Surrogate-model predictions

| crystal | functional | remark | work of separation [J/m²] |
|---|---|---|---|
| SrTl(110) [Pm-3m]/dimolybdenum boride (001) [I4/mcm] junction | ML-predicted r2SCAN+rVV10 | - | 2.3 |
| platinum monogermanide (001) [Pnma]/MnIr(110) [P4/mmm] junction | ML-predicted r2SCAN+rVV10 | - | 3.3 |
| Fm-3m PtIn2(111) on Fm-3m NaCl(100) | ML-predicted r2SCAN+rVV10 | this method failed a lab check: work of separation | 0.4 |
| cobalt monosilicide (100) [P213]/Ti2InN(0001) [P63/mmc] junction | ML-predicted r2SCAN+rVV10 | - | 4.6 |